formula & symmetry & functional & remark & result \\
\hline
amorphous Ge$_{20}$Si$_{17}$Sn$_7$Te$_{56}$ & - & ML-r²SCAN+rVV10 & a learned potential made the glass & mean bond length 2.660 Å \\
In$_4$SbS$_2$ & Cmcm & ML-r2SCAN & - & absorption of a small sphere in water (400 to 700 nm) 12.8 μm²/μm³ \\